Rough figures, taken from calculations and perturbed at random

We ran approximate HSE06 on a single Ti atom replacing Si and F at a site normally held by C side by side in 4H-SiC (P63mc) and found that its binding energy for F_C(0) + Ti_Si(-1) → F_C–Ti_Si(-1) is 2.29 eV.
We ran approximate HSE06 on Li at an interstitial site paired with a single Y atom replacing Hf at nearest-neighbour distance in monoclinic HfO2 (P21/c) and found that its pair binding energy at total charge +1 is 0.51 eV.
We ran approximate HSE06 on C occupying one Si site and the Te-on-Si substitution on neighbouring sites in Si-I and found that its binding energy evaluated at the conduction band's bottom is 1.45 eV.